Surrogate-model predictions

With ML-predicted r2SCAN, we obtain for the Nb_Ir–V_Ir complex in fcc Ir a migration barrier of 2.43 eV.
Calculations on vacancy-assisted C on O sites (with V_O) in the +2 charge state in GeO2 (α-quartz) with estimated r2SCAN yield a migration energy of 2.86 eV.
Calculations on the Te_O-V_O pair in charge state 0 in TiO2 (P42/mnm) (rutile) with ML-estimated r2SCAN yield a kinetic barrier to long-range diffusion of 2.7 eV.
Calculations on Si_i with charge +2 in Y2O3 (Ia-3) (bixbyite) with estimated r2SCAN yield a migration barrier of 1.51 eV.
With ML-estimated r2SCAN, we obtain for vacancy-assisted Ta on Si sites (with V_Si) in TiSi2 (C54) a diffusion barrier of 1.64 eV.
Calculations on mobile interstitial As in charge state 0 in SiC (F-43m) (3C) with ML-estimated r2SCAN yield a migration enthalpy of 1.69 eV.
Calculations on mobile interstitial Cr in the +3 charge state in C (diamond-cubic) with surrogate HSE06 yield a migration barrier of 2.08 eV.
Calculations on interstitially diffusing Au [+1] in AlAs (F-43m) (zinc-blende) with estimated r2SCAN yield a hopping barrier for long-range diffusion of 0.44 eV.
Calculations on mobile interstitial Mn with charge +2 in zinc-blende ZnTe with surrogate HSE06 yield a kinetic barrier to long-range diffusion of 0.52 eV.
Calculations on Be(i) in the +2 charge state in zinc-blende BAs with estimated r2SCAN yield a rate-limiting migration barrier of 1.05 eV.
Calculations on In_int in the +1 charge state in tetragonal ZrO2 with ML-estimated r2SCAN yield a hopping barrier for long-range diffusion of 1.4 eV.
With ML-predicted r2SCAN, we obtain for vacancy-assisted S on F sites (with V_F), q = 0 in CaF2 (Fm-3m) (fluorite-type) an energy barrier for diffusion (excluding formation) of 1.55 eV.
With ML-estimated HSE06, we obtain for diffusing Pd interstitials in the 0 charge state in LiTaO3 (R3c) (rhombohedral) a rate-limiting migration barrier of 0.79 eV.
With surrogate r2SCAN, we obtain for Ni on the Al site paired with a Al vacancy [-2] in Al2O3 (θ-phase) an energy barrier for diffusion (excluding formation) of 2.76 eV.
Calculations on the Zn_Pt–V_Pt complex in fcc Pt with ML-predicted r2SCAN yield a migration enthalpy of 1.21 eV.
With ML-estimated r2SCAN, we obtain for interstitial Se diffusion in Sc2O3 (Ia-3) (bixbyite, charge +4) a migration barrier of 2.08 eV.